These calculated values have been blurred a little, so none is exact

Q: What does approximate HSE06 give for Mg on Ga's site next to S on O's site in β-Ga2O3 (C2/m)?
A: The energy lowering upon pairing, Mg_Ga(-1) + S_O(0) → Mg_Ga–S_O(-1) is 0.22 eV.

Q: What does approximate HSE06 give for the Zn-on-Ga substitution immediately neighbouring the O vacancy in InGaZnO4 (P2/m) (an ordered alloy)?
A: The E_B (neutral) is 2.48 eV.

Q: What does approximate HSE06 give for magnesium in place of one aluminum atom next to an yttrium atom occupying an aluminum site in α-Al2O3?
A: The pair binding energy (Mg_Al(+1) + Y_Al(+1) → Mg_Al–Y_Al(+2)) is 0.37 eV.

Task: estimate the approximate HSE06 result for O on N's site next to Si on Al's site in wurtzite AlN.
Answer: neutral-state association energy 2.47 eV

Q: What does approximate HSE06 give for Ca on Ga's site next to a vacancy of Ga in wurtzite GaN (P63mc) (remark: Ca_Ga–v_Ga(+1) can rearrange into a lower defect; the host may rearrange around Ca_Ga–v_Ga(+1); Ca_Ga–v_Ga can rearrange into a lower defect)?
A: The fixed-charge binding energy for Ca_Ga(0) + v_Ga(+1) → Ca_Ga–v_Ga(+1) is 2.72 eV.

Q: What does approximate HSE06 give for a single Cu interstitial with a single In atom replacing Hf as its nearest neighbour in monoclinic HfO2 (remark: the host may rearrange around In_Hf–Cu_i(-2))?
A: The complex binding energy for total charge -2 is 0.02 eV.

Q: What does approximate HSE06 give for N on O's site next to a vacancy of O in cubic Y2O3 (Ia-3)?
A: The binding energy of the complex formed via N_O(-1) + v_O(+1) → N_O–v_O(0) is 0.39 eV.

Q: What does approximate HSE06 give for N at a site normally held by O and the Ti-on-Zr substitution side by side in monoclinic ZrO2 (remark: the host may rearrange around N_O(+3))?
A: The complex binding energy for total charge +3 is 1.09 eV.

Q: What does approximate HSE06 give for the Al_C-Ge_C complex in diamond?
A: The energy gain upon Al_C(+1) + Ge_C(0) → Al_C–Ge_C(+1) is 1.58 eV.

Q: What does approximate HSE06 give for the P_Si-H_i complex in alpha-quartz SiO2 (P3221) (remark: P_Si–H_i(+2) is lower with its parts further apart)?
A: The energy lowering upon pairing, P_Si(+1) + H_i(+1) → P_Si–H_i(+2) is -2.1 eV.

Q: What does approximate HSE06 give for a B atom occupying a Si site paired with a Na atom at an interstitial site in diamond cubic Si?
A: The complex binding energy, B_Si(-1) + Na_i(+1) → B_Si–Na_i(0) is 0.42 eV.

Task: estimate the approximate HSE06 result for a complex of an empty Mg lattice site and Al on the Mg sublattice at nearest-neighbour separation in rock-salt MgO.
Answer: E_B (neutral) 6.21 eV

Q: What does approximate HSE06 give for a complex of phosphorus replacing a silicon atom and titanium on the silicon site in 4H-SiC?
A: The energy released by the reaction P_Si(+1) + Ti_Si(-1) → P_Si–Ti_Si(0) is 0.8 eV.

Q: What does approximate HSE06 give for one Si atom in place of a host N atom in the first coordination shell of the Si_N substitutional defect in beta-Si3N4?
A: The binding energy associated with Si_N(-1) + Si_N(+1) → Si_N–Si_N(0) is 3.84 eV.

Task: estimate the approximate HSE06 result for As in place of one Ga atom paired with an In_Ga substitution in zinc-blende GaAs (F-43m).
Answer: defect-pair binding energy for As_Ga(+2) + In_Ga(0) → As_Ga–In_Ga(+2) 0.28 eV

Task: estimate the approximate HSE06 result for Si in place of one Hf atom next to substitutional Si on the Hf sublattice in HfZrO4 (Pc) (an ordered alloy).
Answer: binding energy (attraction positive) for Si_Hf(0) + Si_Hf(+1) → Si_Hf–Si_Hf(+1) 0.61 eV